Estimated by a model fitted to DFT

[ML-estimated r2SCAN+rVV10] zircon-type YVO4(100) covered by Zr(0001) (remark: this method failed a lab check: a work of adhesion's change between two substrates): ideal work of separation = 2.32 J m⁻²